# Estimates from a network trained on simulations for known or invented materials (not simulated directly)

We ran ML-r²SCAN+U on Cs3Cu2GaW4O16 [#122] and found that its shear modulus G is 12.7 GPa.

We ran ML-r²SCAN+rVV10 with HSE06 band edges on monolayer MoSi2N4 contacted by Pd(110) (remark: this method failed a lab check) and found that its Ec − EF at the interface is 0.45 eV.

When Ca2ScPd2(101) [#127] is calculated with ML-r2SCAN, the work function Φ is 2.98 eV.

When Ba3Zr15Sc6B2O45 [#2] (temperature: 300) is calculated with ML-r2SCAN, the isotopically pure average lattice thermal conductivity at 300 K (r2SCAN, BTE) is 2.71 W/(m K).

When W3V on top of a-ZrO2 is calculated with ML-r2SCAN (remark: a learned potential made the glass; this method failed a lab check), the EWF is 4.01 eV.

When O migration by the vacancy mechanism in CaTeO4 [Pbcn] (charge: -2, path: the easiest) is calculated with ML-r²SCAN on a learned potential's paths, the activation barrier for hopping is 0.86 eV.

We ran ML-HSE06 on Na2Cr2US6 [#12] and found that its ε∞ is 5.76.

We ran ML-r²SCAN+rVV10 on monolayer WSe2 contacted by In(101) and found that its Wad (unrelaxed) is 0.39 J/m^2.

We ran ML-r2SCAN on melt-quenched amorphous GeO2-Sc2O3-MgO (molar ratio 64:12.4:23.6) (remark: a learned potential made the glass) and found that its formation energy per atom (ΔEf) is -2.55 eV per atom.

We ran ML-r2SCAN on Ti2GaSi2(110) [#127] and found that its work function Φ is 4.32 eV.

When Ba5V5O14 [#5] is calculated with ML-r²SCAN+U, the ε(0) is 21.6.

When AlZn9B2Sb9 [#164] is calculated with ML-r²SCAN+rVV10, the incompressibility is 58 GPa.

We ran ML-r2SCAN on C2S [#122] (temperature: 300) and found that its isotopically pure average lattice thermal conductivity at 300 K (r2SCAN, BTE) is 3.9 W/(m K).

We ran ML-r2SCAN on the (0001) surface of TaLa6Ge6 [P6/mmm] and found that its surface energy is 0.99 J/m^2.

We ran ML-r2SCAN on Be2InCrO4 [#164] and found that its ε∞ is 6.18.

We ran ML-r2SCAN on NiPd3As8 [#148] and found that its shear modulus G is 68 GPa.

We ran ML-DD-RSH-CAM on a Va_O center in SrGeO2 [#59] (remark: further charges may be stable) and found that its transition level ε(+1/0) measured from the VBM is 1.61 eV.

We ran ML-r²SCAN+rVV10 with HSE06 band edges on Cd(0001) on LaPO4(001) (monazite structure) and found that its Ec − EF at the interface is 2.84 eV.

We ran ML-r2SCAN on IrSiO4 [#5] and found that its formation enthalpy is -1.81 eV per atom.

When the (0001) surface of Na4CrRh3S8 [R-3m] is calculated with ML-r²SCAN+rVV10, the surface energy is 0.81 J/m^2.

We ran ML-r2SCAN on Ru4N [#225] and found that its average linear thermal expansion coefficient at 300 K is 7.0 ×10⁻⁶ K⁻¹.

We ran ML-r2SCAN on Tl3Ni3BiTe2 [#49] and found that its ħω_p is 2.88 eV.

We ran ML-r²SCAN+rVV10 with HSE06 band edges on a Ru(10-10) contact to CaBr2(110) (remark: this method failed a lab check) and found that its Ec − EF at the interface is 2.60 eV.

We ran ML-HSE06 on AgHoSe2 [R-3m] and found that its ε∞ is 7.32.